SrO2(001)/ZnSe(111)B junction, coincidence cell 2 | ML-r²SCAN+rVV10 with HSE06 band edges | valence offset (film less substrate) -1.18 eV
NiSi2(110)–1L InSe interface | ML-r²SCAN+rVV10 | unrelaxed work of separation 0.33 J/m²
ScGa2 on a Si(111) substrate | ML-r²SCAN | interface energy 0.59 J/m²
P-3m1 MgO2H2(0001) on P63/mmc BN(0001) | ML-r²SCAN+rVV10 with HSE06 band edges | valence offset (film less substrate) 0.91 eV
Nb2MoO3 (P4/mmm) | ML-r²SCAN+U | plasma frequency 4.43 eV
BaMg2Ga4GeAu7 (P-6m2) | ML-r²SCAN | plasma frequency 4.89 eV
Ga in Cu at 850 K | ML-r²SCAN | free energy of segregation to grain boundaries -0.22 eV
Tm2Bi2O7 (P21) | ML-r²SCAN | hole mass 6.7 m_e
VPd2 on a BAs(110) substrate | ML-r²SCAN with HSE06 band edges (remark: this method failed a lab check) | electron barrier 1.47 eV
amorphous B2O3–In2AsP interface | ML-r²SCAN with hybrid band edges (remark: a learned potential made the glass; this method failed a lab check) | electron barrier 5.11 eV
SrCuSeAs2 (Pbcm) | ML-r²SCAN+rVV10 | formation energy -0.78 eV/atom
a-P9S17Se74 | ML-r²SCAN (remark: a learned potential made the glass) | static dielectric constant 7.9
Sr30NiHg3Sb2PdAu3(-111) surface (P-1) | ML-r²SCAN+rVV10 | surface energy 0.48 J/m2
Y2Nb2Rh2N (P1) | ML-r²SCAN | phonon-limited resistivity at 300 K 79 μΩ cm
BGaAlSb3 (Imm2), nickel replacing gallium (Ni_Ga) | ML-r²SCAN+rVV10 with HSE06 band edges (remark: further charges may be stable) | transition level above valence band (0/-1) 0.15 eV
YMo15C8(110) surface (P1) | ML-RPBE | adsorption energy of S by RPBE -2.73 eV